Rough figures, taken from calculations and perturbed at random.

The short answer is that the approximate r2SCAN max. E_TS over solute jumps for Ag-vacancy-assisted migration of Ag-site Si in fcc Ag is about 0.4 eV.
The approximate r2SCAN functional places the max. E_TS over solute jumps for In-vacancy-assisted migration of In-site Si in zinc-blende InP (q = -2) at 3.1 eV.
Density functional theory with approximate r2SCAN puts the max. E_TS over solute jumps for Zn-vacancy-assisted migration of Zn-site Ga in zinc-blende ZnTe (q = -1) at 2.21 eV.
Entry for Ge migration by the vacancy mechanism in Ru (P63/mmc, hcp, on Ru's site, paired with a vacancy of Ru): approximate r2SCAN max. E_TS over solute jumps = 0.68 eV.
What does approximate HSE06 give for the max. E_TS over solute jumps of Hf-vacancy-assisted migration of Hf-site Y in polar orthorhombic HfO₂ (q = -5) (remark: The r2SCAN search in the smaller supercell gave a path whose top lies 0.7 eV above this path's highest saddle in that same cell; The guest and the vacancy have formal charges of one sign, so they may repel, and be kept together only by the definition)? about 2.4 eV.
As for Ru-vacancy-assisted migration of Ru-site In in hcp Ru, the max. E_TS over solute jumps with approximate r2SCAN comes out at 0.87 eV.
In the case of O-vacancy-assisted migration of O-site F in bixbyite Sc₂O₃ (q = +3) (remark: The guest and the vacancy have formal charges of one sign, so they may repel, and be kept together only by the definition), the max. E_TS over solute jumps from approximate r2SCAN is 1.28 eV.
The entry for As-vacancy-assisted migration of As-site Se in zinc-blende AlAs (q = +2) (remark: The guest and the vacancy have formal charges of one sign, so they may repel, and be kept together only by the definition) records the approximate r2SCAN max. E_TS over solute jumps as about 1.51 eV.
Property: max. E_TS over solute jumps; system: Al-vacancy-assisted migration of Al-site Si in zinc-blende AlAs (q = -2); approximate HSE06 value: 2.12 eV.
What does approximate r2SCAN give for the max. E_TS over solute jumps of Ta-vacancy-assisted migration of Ta-site vanadium in WC-type TaN? about 3.0 eV.
For a system consisting of Cl migration by the vacancy mechanism in GeO2 (P3121, α-quartz, on O's site, paired with a vacancy of O, charge +3) (remark: The guest and the vacancy have formal charges of one sign, so they may repel, and be kept together only by the definition), the approximate HSE06 max. E_TS over solute jumps is 1.1 eV.
We report the approximate HSE06 max. E_TS over solute jumps for F migration by the vacancy mechanism in ZrSiO4 (I41/amd, zircon-type, on O's site, paired with a vacancy of O, charge +3) (remark: The r2SCAN search in 324 sites also met a path whose top is at only about 2.3 eV) as about 3.4 eV.
Based on approximate HSE06, the max. E_TS over solute jumps for O-vacancy-assisted migration of O-site Cl in rock-salt MgO (q = +1) (remark: At the highest saddle the closed shell isn't the lowest electronic state) is estimated at 4.6 eV.
